# Predictions of a model fitted to DFT for real and hypothetical materials

We ran ML-DFT (r2SCAN) on La<sub>3</sub>CuN (space group Pnma, #62) and found that its resistivity ρ at 300 K is 152 μΩ-cm.
We ran ML-DFT (PBEsol) on Sc<sub>13</sub>V<sub>6</sub>Ge<sub>16</sub>N<sub>5</sub> (space group C2/c, #15) and found that its resistivity ρ at 300 K is 137 μΩ-cm.
We ran ML-DFT (r2SCAN) on Hf3MoBi2 (space group Cmmm) and found that its resistivity ρ at 300 K is 67 μΩ-cm.
When Y<sub>2</sub>Si (space group I4/mcm, #140) is calculated with ML-DFT (r2SCAN), the resistivity ρ at 300 K is 60 μΩ-cm.